Surrogate-model predictions

hexagonal AuSn(0001)/hexagonal TaS2(0001) interface / ML-predicted r2SCAN+rVV10 / work of separation 0.93 J/m²
fcc Al(110)/rhombohedral Ni3C(01-12) interface / ML-predicted r2SCAN+rVV10 / work of separation 4.26 J/m²
cubic BaMoO3(110)/cubic CsF(100) interface / ML-predicted r2SCAN+rVV10 (remark: this method failed a lab check: work of separation) / work of separation 0.39 J/m²
orthorhombic ZrPtGe(001)/rhombohedral SrNiF6(11-20) interface / ML-predicted r2SCAN+rVV10 (remark: this method failed a lab check: work of separation) / work of separation 3.5 J/m²